Machine-learning estimates, not calculations

According to ML-estimated hybrid DFT (HSE06), a pair made of a Be interstitial defect and a C substitutional on O in orthorhombic hafnium oxide (Pca2₁) (remark: shallow levels aren't counted) has an ε(+6/+2) − Ev of 2.46 eV.